| compound | symmetry | method | shear modulus of elasticity [GPa] |
|---|---|---|---|
| NaSrGaO₃ | P2₁/c | ML-r²SCAN+rVV10 | 39.8 |